## Au6Ni in #123
ML-DFT-r2SCAN results
width of hyperbolic range: 0.00 eV

## MgRu2Sb in #123
ML-DFT-r2SCAN results
reflectance (650 nm): 44 %